Machine-learning estimates for known or invented materials.

When Ca₂LaAgF₈ (calcium lanthanum silver fluoride) (I4̄2m, No. 121) is calculated with ML-HSE06 hybrid DFT, the electronic permittivity is 2.33.
We ran ML-r2SCAN and r2SCAN+rVV10 on LaNaP₂S₆ (P3̄1c, No. 163) and found that its electronic permittivity is 4.58.
When Mg2CuO3 (Immm) is calculated with ML-HSE06 hybrid DFT, the electronic permittivity is 3.86.
When Li₂CaMo₆Se₈ (lithium calcium molybdenum selenide) (P1, No. 1) is calculated with ML-HSE06 hybrid DFT, the electronic permittivity is 10.2.
When Na₅LiCl₆ (sodium lithium chloride) (C2/m, No. 12) is calculated with ML-r2SCAN and r2SCAN+rVV10, the electronic permittivity is 2.49.
We ran ML-HSE06 hybrid DFT on Ca6GaN5 (P63/mcm) and found that its electronic permittivity is 4.79.
When CoSrPdF6 (Aea2) is calculated with ML-HSE06 hybrid DFT, the electronic permittivity is 2.49.
We ran ML-r2SCAN and r2SCAN+rVV10 on thorium nitride iodide (P4/nmm, No. 129) and found that its electronic permittivity is 5.75.
When Fr₆Rb₂BaO₈ (francium rubidium barium oxide) (Pbcm, No. 57) is calculated with ML-r2SCAN meta-GGA, the electronic permittivity is 3.50.
When Na₂PSe₂S (C2/m, No. 12) is calculated with ML-r2SCAN+rVV10 and PBEsol+U, the electronic permittivity is 4.81.
When Mg₂ZrCN₄ (P3̄m1, No. 164) is calculated with ML-r2SCAN meta-GGA, the electronic permittivity is 5.34.
We ran ML-r2SCANh on Hg₂SiO₄ (Pnma, No. 62) and found that its electronic permittivity is 3.89.
We ran ML-HSE06 hybrid DFT on GaFrHP₃O₁₀ (C2, No. 5) and found that its electronic permittivity is 2.50.
We ran ML-r2SCAN meta-GGA on ordered In₀.₂₅Al₀.₇₅Sb (P4̄3m, No. 215) and found that its electronic permittivity by r2SCAN is 11.0.
We ran ML-r2SCANh on LuTa₇O₁₉ (lutetium tantalum oxide) (P6̄c2, No. 188) and found that its electronic permittivity is 4.74.
When Ga₂MnSe₃S (P1, No. 1) is calculated with ML-r2SCAN meta-GGA, the electronic permittivity by r2SCAN is 6.20.